Machine-learning estimates, not calculations

| crystal | space group | case | functional | result |
|---|---|---|---|---|
| wurtzite aluminium nitride | P63mc, #186 | In at the Al position paired with C at the N position (In_Al–C_N) | ML-predicted hybrid DFT (HSE06) | binding energy (positive if they attract) (between neutral defects) 0.36 eV |
| periclase (magnesium monoxide) | - | interstitial Li paired with interstitial K (Li_i–K_i) | surrogate hybrid DFT (HSE06) | binding energy (positive if they attract) (Fermi level at mid-gap) -0.31 eV |
| rutile germanium(IV) oxide | - | vacancy on the O sublattice paired with Be at the Ge position (V_O–Be_Ge) | ML-predicted hybrid DFT (HSE06) | binding energy (positive if they attract) (Be_Ge(0) + v_O(+2) → Be_Ge–v_O(+2)) 1.46 eV |
| monoclinic gallium sesquioxide | - | interstitial Ni paired with interstitial Li (Ni_i–Li_i) | surrogate hybrid DFT (HSE06) | binding energy (positive if they attract) (Fermi level at the host's own trapped hole's level) -0.63 eV |
| bixbyite yttrium sesquioxide | - | Li at the Y position paired with Fe at the Y position (Li_Y–Fe_Y) | ML-estimated hybrid DFT (HSE06) | binding energy (positive if they attract) (Fe_Y(0) + Li_Y(-2) → Fe_Y–Li_Y(-2)) 0.29 eV |
| baddeleyite-type hafnium(IV) oxide | - | Mn at the Hf position paired with B at the Hf position (Mn_Hf–B_Hf) | ML-estimated hybrid DFT (HSE06) | binding energy (positive if they attract) (B_Hf(-1) + Mn_Hf(-2) → B_Hf–Mn_Hf(-3)) 0.02 eV |
| rhombohedral lanthanum aluminium oxide | R-3c, #167 | interstitial H paired with Mn at the La position (H_i–Mn_La) | ML-estimated hybrid DFT (HSE06) | binding energy (positive if they attract) (Fermi level at the valence band's top) 0.32 eV |
| monoclinic zirconium(IV) oxide | P21/c, #14 | W at the Zr position paired with Ge at the Zr position (W_Zr–Ge_Zr) | ML-estimated hybrid DFT (HSE06) | binding energy (positive if they attract) (Ge_Zr(0) + W_Zr(+2) → Ge_Zr–W_Zr(+2)) 0.47 eV |